ScGdSiGeO7 (C2/c) was studied in ML-DFT-r2SCAN, where its average electron effective mass equals 6 m₀. Within ML-DFT-r2SCAN, the Pt(Ti) alloy at 650 K is found to have a GB segregation free energy of 0.0 eV.